Machine-learning estimates, not calculations

According to ML-predicted r2SCAN+rVV10, PdSi(011) (Pnma) covered by ZrB<sub>2</sub>(10-11) (P6/mmm) has a work of separation of 2.73 J m-2.

At the ML-predicted r2SCAN+rVV10 level, K<sub>2</sub>SnCl<sub>6</sub>(100) (Fm-3m) covered by LaNi<sub>2</sub>(100) (Fd-3m) (remark: this method failed a lab check: work of separation) shows a work of separation of 2.05 J m-2.

At the ML-predicted r2SCAN+rVV10 level, NbRu(110) (P4/mmm) covered by ThN(100) (Fm-3m) shows a work of separation of 2.63 J m-2.

According to ML-predicted r2SCAN+rVV10, Pd(110) (Fm-3m) covered by ThIr<sub>5</sub>(11-21) (P6/mmm) has a work of separation of 4.17 J m-2.

According to ML-predicted r2SCAN+rVV10, P63/mmc Sr(10-10) on Im-3m Cr(100) has a work of separation of 1.45 J m-2.

At the ML-predicted r2SCAN+rVV10 level, P-43m Cu3TaSe4(110) on F-43m AlP(100) shows a work of separation of 0.82 J m-2.

According to ML-predicted r2SCAN+rVV10, ZnF<sub>2</sub>(100) (P4<sub>2</sub>/mnm) covered by SiC<sub>2</sub>N<sub>4</sub>(100) (Pn-3m) has a work of separation of 1.23 J m-2.

At the ML-predicted r2SCAN+rVV10 level, Ti<sub>4</sub>O<sub>5</sub>(101) (I4/m) covered by Nb<sub>3</sub>Te(111) (Pm-3n) shows a work of separation of 3.38 J m-2.